Li2In2SiS6 (Fdd2) was studied in ML-r²SCAN, where its electronic polarizability equals 32.5 Å³ per formula unit. An O<sub>i</sub> center in β-zinc molybdate was studied in ML-r2SCAN with HSE06 band edges (remark: further charges may be stable), where its charge-state transition level (0/1+) under the CBM equals 2.22 eV. Within ML-r²SCAN, BaCaCd<sub>4</sub>O<sub>6</sub> (C2/m, monoclinic) (temperature: 300 K) is found to have a lattice thermal conductivity at a grain size of 100 nm of 2.12 W m-1 K-1. Within ML-r2SCAN+U, Zn2Si3O8 (P1) is found to have a longitudinal sound velocity of 5.33 km/s. Within ML-r²SCAN, ScZn4 (I4/mmm) is found to have a first (lowest) plasmon energy of 13.0 eV. SnBi<sub>3</sub>Sb<sub>2</sub> (C222, orthorhombic) was studied in ML-GGA-PBEsol, where its density ρ equals 8.59 g/cm³. Dy<sub>2</sub>Rh<sub>12</sub>Si<sub>7</sub> (P-3, trigonal) was studied in ML-r²SCAN, where its unscreened Drude plasma frequency ħω_p equals 2.37 eV. Within ML-r²SCAN, Pd8ZnBi2 (C2/m) is found to have a reflectivity at 550 nm of 59.0 %.